Estimates for ideal, clean interfaces

At the ML-predicted r2SCAN+rVV10 level, Ta2C(10-10) [P-3m1] on a NiSb(0001) [P63/mmc] substrate shows a separation work of 4.67 J/m^2.
At the ML-predicted r2SCAN+rVV10 level, Pnma Ni3B(010) on P4/mmm NbRu(110) shows a separation work of 5.24 J/m^2.
According to ML-predicted r2SCAN+rVV10, P63/mmc V2GaC(10-10) on Fm-3m PbSe(100) (remark: this method failed a lab check: work of separation) has a separation work of 0.84 J/m^2.
At the ML-predicted r2SCAN+rVV10 level, TaB2(10-11) [P6/mmm] on a PtSb(10-11) [P63/mmc] substrate shows a separation work of 2.42 J/m^2.